Surrogate-model predictions

monoclinic ZrO$_{2}$, complex formed by a K atom occupying a Zr lattice site and a W atom occupying a Zr lattice site by estimated DFT-HSE06 -> complex binding energy (positive = bound) for (K$_{Zr}$–W$_{Zr}$)[+3] from K$_{Zr}$[+1] + W$_{Zr}$[+2] -0.17 eV
alpha-quartz SiO$_{2}$ [#154], complex formed by a Fe atom occupying a Si lattice site and a Zr atom occupying a Si lattice site by ML-DFT-HSE06 -> complex binding energy (positive = bound) for (Fe$_{Si}$–Zr$_{Si}$)[+1] from Fe$_{Si}$[+1] + Zr$_{Si}$[0] 0.33 eV
C [#227], complex formed by substitutional B and substitutional In by surrogate DFT-HSE06 -> complex binding energy (positive = bound) for (B$_{C}$–In$_{C}$)[0] from B$_{C}$[-1] + In$_{C}$[+1] 2.4 eV
monoclinic Ga$_{2}$O$_{3}$, complex formed by a Se atom occupying an O lattice site and interstitial Li by estimated DFT-HSE06 -> complex binding energy (positive = bound) for (Se$_{O}$–Li$_{i}$)[+3] from Se$_{O}$[+2] + Li$_{i}$[+1] -0.45 eV
GaN, complex formed by a B atom occupying a Ga lattice site and a Te atom occupying a N lattice site by surrogate DFT-HSE06 -> complex binding energy (positive = bound) for neutral pair from neutral constituents 1.21 eV
2H-WSe2 [P63/mmc], Ge on W's site next to Hf on W's site by surrogate DFT-HSE06 -> complex binding energy (positive = bound) for (Ge$_{W}$–Hf$_{W}$)[-3] from Ge$_{W}$[-1] + Hf$_{W}$[-2] -0.68 eV
zincblende SiGe, complex formed by a C atom occupying a Si lattice site and a Ga atom occupying a Si lattice site, compositionally ordered alloy by surrogate DFT-HSE06 -> complex binding energy (positive = bound) for E$_{F}$ at the CBM 0.09 eV
alpha-BeO, complex formed by a Se atom occupying an O lattice site and a vacancy on the O sublattice by estimated DFT-HSE06 -> complex binding energy (positive = bound) for (Se$_{O}$–V$_{O}$)[+3] from Se$_{O}$[+1] + V$_{O}$[+2] -0.44 eV
ZnO, complex formed by a N atom occupying an O lattice site and interstitial Mn by estimated DFT-HSE06 -> complex binding energy (positive = bound) for neutral pair from neutral constituents 1.89 eV
β-Si$_{3}$N$_{4}$ [#176], complex formed by a B atom occupying a Si lattice site and a C atom occupying a Si lattice site by ML-DFT-HSE06 -> complex binding energy (positive = bound) for (B$_{Si}$–C$_{Si}$)[0] from B$_{Si}$[0] + C$_{Si}$[0] 0.92 eV
m-HfO$_{2}$, complex formed by interstitial Co and interstitial N by surrogate DFT-HSE06 -> complex binding energy (positive = bound) for (Co$_{i}$–N$_{i}$)[-2] from Co$_{i}$[+1] + N$_{i}$[-3] 1.35 eV
bixbyite In$_{2}$O$_{3}$, complex formed by a Be atom occupying an In lattice site and a Fe atom occupying an In lattice site by ML-estimated DFT-HSE06 -> complex binding energy (positive = bound) for Fermi level at the host's own trapped hole's level 0.22 eV
CuAu-I ordered InGaAs$_{2}$ [#115], complex formed by a Sr atom occupying an In lattice site and interstitial H, compositionally ordered alloy by ML-predicted DFT-HSE06 -> complex binding energy (positive = bound) for E$_{F}$ at the CBM 0.6 eV
InGaZnO$_{4}$ [#10], complex formed by a Hf atom occupying a Ga lattice site and interstitial Li, compositionally ordered alloy by ML-estimated DFT-HSE06 -> complex binding energy (positive = bound) for neutral pair from neutral constituents -0.22 eV
wurtzite AlN [P63mc], C on Al's site next to interstitial Li by ML-DFT-HSE06 -> complex binding energy (positive = bound) for (C$_{Al}$–Li$_{i}$)[+2] from C$_{Al}$[+1] + Li$_{i}$[+1] 0.31 eV
zircon (ZrSiO$_{4}$), complex formed by a La atom occupying a Si lattice site and interstitial Cr by surrogate DFT-HSE06 -> complex binding energy (positive = bound) for (La$_{Si}$–Cr$_{i}$)[-1] from La$_{Si}$[-1] + Cr$_{i}$[0] 0.51 eV
2H-MoS$_{2}$ [#194], complex formed by interstitial C and interstitial Mn by estimated DFT-HSE06 -> complex binding energy (positive = bound) for (C$_{i}$–Mn$_{i}$)[+1] from C$_{i}$[0] + Mn$_{i}$[+1] 1.83 eV
4H-SiC, complex formed by an Ag atom occupying a C lattice site and a B atom occupying a Si lattice site by ML-predicted DFT-HSE06 -> complex binding energy (positive = bound) for neutral pair from neutral constituents 3.06 eV
HfSiO4 [I41/amd], Al on Si's site next to interstitial Fe by ML-predicted DFT-HSE06 -> complex binding energy (positive = bound) for neutral pair from neutral constituents 4.26 eV
Si, complex formed by interstitial Co and interstitial F by estimated DFT-HSE06 -> complex binding energy (positive = bound) for (Co$_{i}$–F$_{i}$)[+2] from Co$_{i}$[+1] + F$_{i}$[+1] -0.14 eV
rutile GeO2 [P42/mnm], Cd on Ge's site next to Zr on Ge's site by ML-estimated DFT-HSE06 -> complex binding energy (positive = bound) for (Cd$_{Ge}$–Zr$_{Ge}$)[0] from Cd$_{Ge}$[0] + Zr$_{Ge}$[0] 0.26 eV
c-BAs, complex formed by interstitial Co and interstitial H by estimated DFT-HSE06 -> complex binding energy (positive = bound) for (Co$_{i}$–H$_{i}$)[0] from Co$_{i}$[+1] + H$_{i}$[-1] 1.26 eV
cubic Y$_{2}$O$_{3}$, complex formed by a vacancy on the O sublattice and interstitial Li by ML-predicted DFT-HSE06 -> complex binding energy (positive = bound) for (V$_{O}$–Li$_{i}$)[0] from V$_{O}$[0] + Li$_{i}$[0] 0.78 eV
h-BN, complex formed by a N-on-B antisite defect and a S atom occupying a N lattice site by surrogate DFT-HSE06 -> complex binding energy (positive = bound) for neutral pair from neutral constituents 3.18 eV
GaSb, complex formed by an In atom occupying a Ga lattice site and a Se atom occupying a Sb lattice site by estimated DFT-HSE06 -> complex binding energy (positive = bound) for E$_{F}$ at the CBM 0.18 eV
α-Al2O3 [R-3c], interstitial H next to interstitial Mn by estimated DFT-HSE06 -> complex binding energy (positive = bound) for (H$_{i}$–Mn$_{i}$)[+4] from H$_{i}$[+1] + Mn$_{i}$[+3] -0.79 eV
Ge, complex formed by substitutional Ni and interstitial Be by ML-predicted DFT-HSE06 -> complex binding energy (positive = bound) for neutral pair from neutral constituents 1.72 eV